Machine-learning estimates for possibly hypothetical materials (not simulated directly):

ML-r²SCAN+rVV10 predicts that 1L-MoSi₂N₄ in contact with cobalt disilicide (111) has a unrelaxed work of separation of 0.3 J/m².
ML-r²SCAN+rVV10 predicts that the (131) surface of K2TeSe4 [C2/m] has a surface energy of 0.3 J/m2.
ML-HSE gives Y₃ScSi₄S₁₂ [P1̄] an electronic permittivity of 5.5.
an ML model of a dielectric-dependent hybrid + spin-orbit coupling predicts that Ba0.5Sr0.5TiO3/KTaO3 on Ba0.5Ca0.5TiO3(001) (remark: this method failed a lab check) has an electron barrier from the first layer into the second of 0.1 eV.